β-Al$_{0.75}$In$_{0.5}$Ga$_{0.75}$O$_3$/β-Al$_{1.25}$Ga$_{0.75}$O$_3$ heterojunction (substrate: β-Al$_{0.75}$In$_{0.5}$Ga$_{0.75}$O$_3$(010))
functional: an ML model of a dielectric-dependent hybrid with spin–orbit coupling
remark: this method failed a lab check
conduction band offset E$_c$(second layer) − E$_c$(first layer): 1.17 eV

BaTiO$_3$/LaAlO$_3$ heterojunction (substrate: SrTiO$_3$(001))
functional: an ML model of a dielectric-dependent hybrid with spin–orbit coupling
remark: this method failed a lab check
conduction band offset E$_c$(second layer) − E$_c$(first layer): 1.97 eV

β-Al$_{1.5}$Ga$_{0.5}$O$_3$/β-Ga$_2$O$_3$ heterojunction (substrate: β-Ga$_2$O$_3$(010))
functional: an ML model of a dielectric-dependent hybrid with spin–orbit coupling
remark: this method failed a lab check
conduction band offset E$_c$(second layer) − E$_c$(first layer): -1.45 eV

CaSn$_{0.5}$Ge$_{0.5}$O$_3$/CaTiO$_3$ heterojunction (substrate: SrTiO$_3$(001))
functional: an ML model of a dielectric-dependent hybrid with spin–orbit coupling
remark: this method failed a lab check
conduction band offset E$_c$(second layer) − E$_c$(first layer): -0.19 eV

KTaO$_3$/LaLuO$_3$ heterojunction (substrate: SrZr$_{0.5}$Hf$_{0.5}$O$_3$(001))
functional: an ML model of a dielectric-dependent hybrid with spin–orbit coupling
remark: this method failed a lab check
conduction band offset E$_c$(second layer) − E$_c$(first layer): 3.22 eV

β-AlIn0.25Ga0.75O3/β-Ga2O3 on β-Al0.5In0.25Ga1.25O3(001)
functional: an ML model of a dielectric-dependent hybrid with spin–orbit coupling
remark: this method failed a lab check
conduction band offset E$_c$(second layer) − E$_c$(first layer): -0.53 eV

KNbO$_3$/SrZrO$_3$ heterojunction (substrate: PbCaO$_3$(001))
functional: an ML model of a dielectric-dependent hybrid with spin–orbit coupling
remark: this method failed a lab check
conduction band offset E$_c$(second layer) − E$_c$(first layer): 2.58 eV

SrZr$_{0.25}$Sn$_{0.75}$O$_3$/La$_{0.5}$Bi$_{0.5}$GaO$_3$ heterojunction (substrate: Ba$_{0.5}$Ca$_{0.5}$Hf$_{0.75}$Ge$_{0.25}$O$_3$(001))
functional: an ML model of a dielectric-dependent hybrid with spin–orbit coupling
remark: this method failed a lab check
conduction band offset E$_c$(second layer) − E$_c$(first layer): -0.16 eV

Sr0.5Ca0.5SnO3/PbZrO3 on SrSnO3(001)
functional: an ML model of a dielectric-dependent hybrid with spin–orbit coupling
remark: this method failed a lab check
conduction band offset E$_c$(second layer) − E$_c$(first layer): 0.44 eV

β-In$_{0.25}$Ga$_{1.75}$O$_3$/β-Al$_{1.25}$In$_{0.25}$Ga$_{0.5}$O$_3$ heterojunction (substrate: β-Al$_{0.75}$Ga$_{1.25}$O$_3$(001))
functional: an ML model of a dielectric-dependent hybrid with spin–orbit coupling
remark: this method failed a lab check
conduction band offset E$_c$(second layer) − E$_c$(first layer): 0.86 eV

Ba$_{0.5}$Sr$_{0.5}$Zr$_{0.5}$Hf$_{0.5}$O$_3$/LaInO$_3$ heterojunction (substrate: PrScO$_3$(001))
functional: an ML model of a dielectric-dependent hybrid with spin–orbit coupling
remark: this method failed a lab check
conduction band offset E$_c$(second layer) − E$_c$(first layer): -0.24 eV

AgSbO3/SrSn0.5Ti0.5O3 on SrTiO3(001)
functional: an ML model of a dielectric-dependent hybrid with spin–orbit coupling
remark: this method failed a lab check
conduction band offset E$_c$(second layer) − E$_c$(first layer): 3.37 eV